Estimates for ideal, clean interfaces

Q: What does ML-predicted r2SCAN+rVV10 give for a Ba2Nb5O9(001) [P4/mmm]/Ca2Si(100) [Pnma] junction (remark: this method failed a lab check: work of separation)?
A: The work of separation is 1.83 J/m².

Task: estimate the ML-predicted r2SCAN+rVV10 result for a PtGe2(110) [Pnnm]/NbB(010) [Cmcm] junction.
Answer: work of separation 3.51 J/m²

Task: estimate the ML-predicted r2SCAN+rVV10 result for Pm-3m HoMg(100) on C2/m TaAs2(20-1).
Answer: work of separation 3.11 J/m²

Q: What does ML-predicted r2SCAN+rVV10 give for the Nb(110)/Ti-terminated Ti3SiC2(0001) interface (remark: this method has passed no lab check, and failed one on pairs that react)?
A: The work of separation is 4.44 J/m².